Estimates for ideal, clean interfaces

[estimated r²SCAN+rVV10] Ta(110) on a Sn-terminated CaSnO₃(010) (orthorhombic perovskite structure) substrate (remark: this method failed a lab check: a work of adhesion's change between two substrates): reversible work per unit area to separate the interface into two free surfaces = 3.97 J m⁻²
[estimated r²SCAN+rVV10] Pm-3m Ti3AlC(100) on Im-3m Na(100): work per unit area to separate the interface into two free surfaces = 0.95 J m⁻²
[estimated r²SCAN+rVV10] LaOS(111) grown on PbF₂(111): work per unit area to separate the interface into two free surfaces = 0.66 J m⁻²
[estimated r²SCAN+rVV10] PtGe(101) grown on CuInSe₂(110) (remark: this method failed a lab check: work of separation): work per unit area to separate the interface into two free surfaces = 1.18 J m⁻²